# Surrogate-model predictions (not first-principles results)

1. crystalline Ag3Ni gate on amorphous Al2O3: ML-r2SCAN (remark: a learned potential made the glass; this method failed a lab check) effective work function 4.48 eV